Predictions of a model fitted to DFT for real and hypothetical materials

Co3ZrO5 [Pca21], (100) surface by ML-r2SCAN meta-GGA => E_vac − E_VBM 4.41 eV
chalcopyrite MgSb2Sn(110) surface by ML-r2SCAN meta-GGA => E_vac − E_VBM 5.06 eV
AsPoSc(211) surface [No. 139] by ML-r2SCAN meta-GGA => vacuum work function 4.63 eV
In2O2SeSn [No. 8] by ML-r2SCAN and r2SCAN+rVV10 => static k value 24.2
beta-W, isolated S solute atom by ML-r2SCAN meta-GGA => solution enthalpy referenced to the pure solute element 2.31 eV
CuCoSnO4 [P4122], at 300 K by ML-r2SCAN+U => kL (no isotope scattering) 4.0 W/mK
crystalline TaNbC2 on amorphous ZrO2 with 2 O/nm² between them by ML-r2SCAN meta-GGA (remark: a learned potential made the glass; this method failed a lab check) => Φm,eff 4.57 eV
CaO7Si2Ti [No. 5] by ML-r2SCAN meta-GGA => formation energy per atom -3.23 eV per atom